Estimates, from a fitted model

# ML-estimated fundamental band gap [eV]
CsAlS3, 3.2
Cr0.97Mo0.03SiTe3, 0.38
CsNa8(B7Te12)3, 1.8
Sn0.3Ti0.7H4C4O6, 3.2
strontium manganese hydride (SrMnH9), 2.7
Hg4P2Cl3, 2.0
BaFeSO, 1.2
B3As0.3P0.7O6, 5.8
CdAgPS4 (No. 33), 2.7
SeI4, 1.2
cesium potassium silver oxide (CsK0.3Ag0.7O), 2.3
copper cesium thulium sulfide (CuCsTm2S4), 2.1
SiBeP2, 2.0
Hg3AuSe4F, 1.4
strontium rhenium hydride (SrReH9), 3.7
Sr2MnN2, 0.9